Surrogate-model predictions

Compound  Theory  Remark  Work of separation [J m-2]
LaCuO3(10-14)/KCl(110) interface  ML-predicted r²SCAN+rVV10  this method failed a lab check: work of separation  0.41
CoAl(110)/W5Si3(110) interface  ML-predicted r²SCAN+rVV10  -  4.18
BaBiO3(111)/ZnRh2O4(110) interface  ML-predicted r²SCAN+rVV10  -  2.39
Pd2Si(0001)/Zr3Al3C5(0001) interface  ML-predicted r²SCAN+rVV10  -  2.92
SrCaGe(001)/MoO3(100) interface  ML-predicted r²SCAN+rVV10  -  2.19
BaAgP(10-10)/InP(110) interface  ML-predicted r²SCAN+rVV10  -  0.75
NbGa3(101)/NbPd3(112) interface  ML-predicted r²SCAN+rVV10  -  3.61
P4/mmm NbIr(101) on I4/m Zr5Te4(110)  ML-predicted r²SCAN+rVV10  -  2.05